{"formula": "InSb/Al0.0625In0.9375P heterojunction, pseudomorphic on GaAs(001)", "xc": "ML-HSE06 + SOC", "remark": "this method failed a lab check", "valence band discontinuity ΔE_v (positive if higher in InSb) [eV]": 1.73}
{"formula": "tetragonal Nb3B2(100) on cubic BaZrO3(100), coincidence cell 2", "xc": "ML-r2SCAN+rVV10 with HSE06 band edges", "remark": "this method failed a lab check", "Schottky barrier height for electrons [eV]": 1.03}
{"formula": "cubic SnTe(100) with a rhombohedral CdCN2(01-12) overlayer", "xc": "ML-r2SCAN+rVV10", "remark": "this method failed a lab check", "work of interfacial separation [J/m^2]": 0.47}
{"formula": "fcc Co(100) on tetragonal PbTiO3(100)", "xc": "ML-r2SCAN+rVV10 with HSE06 band edges", "remark": "this method failed a lab check", "Schottky barrier height for electrons [eV]": 0.56}
{"formula": "rhombohedral CuIrMgZr", "sg": "R3m", "xc": "ML-DFT (LDA)", "G-modulus [GPa]": 45.9}
{"formula": "trigonal TiTe2(0001) on hexagonal AlN(0001)A, coincidence cell 2", "xc": "ML-r2SCAN+rVV10 with HSE06 band edges", "remark": "this method failed a lab check", "Schottky barrier height for electrons [eV]": 2.08}
{"formula": "rhombohedral GeO12Se3Zn", "sg": "R3c", "xc": "ML-DFT (r2SCAN)", "remark": "without LO-TO splitting", "highest optical phonon frequency at Γ [cm-1]": 1031}
{"formula": "Pd(111) deposited on CoSi(001)", "xc": "ML-r2SCAN+rVV10", "remark": "this method failed a lab check", "work of separation (WoS) [J/m^2]": 3.97}
{"formula": "Cd3Fe/amorphous ZrO2 stack", "xc": "ML-DFT (r2SCAN)", "remark": "a learned potential made the glass", "work of adhesion W_ad for rigid separation [J/m^2]": 0.55}
{"formula": "P21212 As2SO6(001) on P63/mmc MgMoN2(10-12)", "xc": "ML-r2SCAN+rVV10", "remark": "this method failed a lab check", "work of interfacial separation [J/m^2]": 1.00}
{"formula": "triclinic O10Sn4Zr", "sg": "P-1", "xc": "ML-DFT (r2SCAN)", "isotopically pure average lattice thermal conductivity at 300 K (r2SCAN, BTE) [W/m-K]": 23.5}
{"formula": "orthorhombic C2CoNaO6", "sg": "Pmc21", "xc": "ML-rev-vdW-DF2", "estimated VBM–CBM gap [eV]": 1.00}